Pd2Si(10-10) on a cubic ZnS(100) substrate, fit 2 / ML-r2SCAN+rVV10 (remark: this method failed a lab check) / work of separation 1.45 J/m²
tetragonal Mg10Ti2Zn3Pd9 [P4/mmm] / ML-r²SCAN / bulk modulus 94 GPa
75SnO2·25P2O5 glass / ML-r2SCAN+rVV10 (remark: a learned potential made the glass) / Young's modulus 79 GPa
PaTaAs2O10 [P-1] / ML-r²SCAN / estimated band gap 3.37 eV
Pd(100)/ML MoTe2 / ML-r2SCAN+rVV10 / unrelaxed work of separation 1.71 J/m²
monoclinic AcTaO4 [C2/c], Ta_Ac / ML-HSE06 (remark: further charges may be stable) / transition level above valence band (0/-1) 5.16 eV
monoclinic PH34C26NO7 [Cm] / ML-HSE06 / estimated band gap 4.65 eV
monoclinic Li2Rb2SbS6 [C2/m] / ML-r²SCAN (remark: without LO-TO splitting) / highest zone-center phonon 450 cm-1
tetragonal CdZn4Se5 [I-4m2], Al_Zn / ML-r2SCAN with HSE06 band edges (remark: further charges may be stable) / transition level above valence band (+1/0) 2.08 eV
La2SmSb2 [Pnma] / ML-PBEsol (remark: 4f levels left out) / estimated band gap 0.00 eV
(HfO2)0.964(La2O3)0.021(Al2O3)0.016 glass / ML-r2SCAN+rVV10 (remark: a learned potential made the glass) / density 9.24 g/cm³
triclinic MnZn10Pd [P1], (001) surface / ML-LDA / surface energy 1.21 J/m2
tetragonal FeZn2 [P4/mmm], (110) surface / ML-r²SCAN / work function 4.41 eV
(Ta2O5)0.82(Bi2O3)0.18 glass / ML-r2SCAN+rVV10 (remark: a learned potential made the glass) / Young's modulus 83 GPa
interface of Si0.90625Sn0.09375 with AlAs, pseudomorphic on Ge(001) / ML-HSE06+SOC (remark: this method failed a lab check) / hole barrier from the first layer into the second 0.61 eV
orthorhombic BaCuCrS3 [Cmcm] / ML-r2SCAN+rVV10 / bulk modulus 72 GPa
Rh(001) on Mo2N(001) (anti-anatase structure) / ML-r2SCAN+rVV10 (remark: this method failed a lab check) / work of separation 4.41 J/m²
β-Ga2O3/β-Al1.25Ga0.75O3 on β-Ga2O3(−201) / an ML model of a dielectric-dependent hybrid+SOC (remark: this method failed a lab check) / electron barrier from the first layer into the second 1.03 eV
monoclinic CsPdIO6 [C2/c] / ML-r²SCAN / electron effective mass 4.3 m_e
triclinic K6Li7Ca2Tm3Br26 [P-1] / ML-HSE06 (remark: 4f levels left out) / estimated band gap 5.64 eV
tetragonal Hg5Ga2S8 [I-4m2] / ML-r²SCAN / bulk modulus 51.3 GPa
AgCuS(001) deposited on CdZnTe2(100) [zincblende (110)] / ML-r2SCAN+rVV10 with HSE06 band edges / valence offset (film less substrate) 0.28 eV
triclinic H9C9O2 [P-1], temperature: 300 / ML-r²SCAN / mean lattice thermal conductivity with one isotope of each element at 300 K by the Boltzmann equation in r2SCAN 1.74 W/(m K)
trigonal Sc15MnC8 [P3m1] / ML-r²SCAN / shear modulus 36.5 GPa